Rough figures, taken from calculations and perturbed at random

approximate DFT (r2SCAN) run on SiC (space group F-43m), Ru migration by the interstitial mechanism, 3C, charge +2 finished: migration energy (Em) for three-dimensional transport = 2.77 eV
approximate hybrid DFT (HSE06) run on monoclinic ZrO2 (space group No. 14), Ge_Zr–Ga_Zr (remark: the host may rearrange around Ga_Zr–Ge_Zr(+1)) finished: (+/0) charge transition level below the CBM = 4.05 eV
approximate hybrid DFT (HSE06) run on monoclinic HfO2 (space group No. 14), N_i–Ta_Hf (remark: Ta_Hf–N_i can rearrange into a lower defect) finished: (3−/4−) charge transition level above the VBM = 5.11 eV
approximate hybrid DFT (HSE06) run on c-Si, In_Si–Ge_Si (remark: Ge_Si–In_Si(0) may not be converged) finished: binding energy Eb for (Ge_Si-In_Si) (q = 0) from Ge_Si (q = 0) + In_Si (q = 0) (energy released on pairing) = -0.29 eV
approximate hybrid DFT (HSE06) run on wurtzite AlN (space group No. 186), S_N–Hf_Al finished: (+/0) charge transition level above the VBM = 4.84 eV
approximate DFT (r2SCAN) run on zinc-blende GaP, Ta_i migration, q = +2, unpaired electrons: 3 (remark: If the spin changes on the way, to 1 unpaired electrons, the barrier in r2SCAN could be as low as 1.89 eV; If the spin changes on the way, to 1 unpaired electrons, the barrier in HSE06 could be as low as 2.06 eV) finished: migration energy (Em) for three-dimensional transport = 1.87 eV
approximate hybrid DFT (HSE06) run on wurtzite ZnO (space group No. 186), Si_Zn–Mg_Zn finished: binding energy Eb for neutral pair from neutral constituents (energy released on pairing) = -0.03 eV
approximate DFT (r2SCAN) run on zircon-type HfSiO4, K_i migration, q = +1 finished: migration energy barrier along the [0 0 1] direction = 0.16 eV
approximate hybrid DFT (HSE06) run on bixbyite In2O3, H_i–F_i (remark: F_i can rearrange into a lower defect) finished: binding energy Eb for neutral pair from neutral constituents (energy released on pairing) = 2.19 eV
approximate hybrid DFT (HSE06) run on alpha-quartz SiO2, P_Si–Ge_Si (remark: the host may rearrange around Ge_Si–P_Si(-1)) finished: (+/−) charge transition level below the CBM = 2.15 eV
approximate hybrid DFT (HSE06) run on wurtzite GaN (space group P63mc), O on N's site next to S on N's site finished: binding energy Eb for Fermi energy at the conduction band edge (energy released on pairing) = -0.36 eV
approximate DFT (r2SCAN) run on zinc-blende BN, diffusion of the P_N-V_N complex, q = +1 finished: migration energy (Em) for three-dimensional transport = 7.09 eV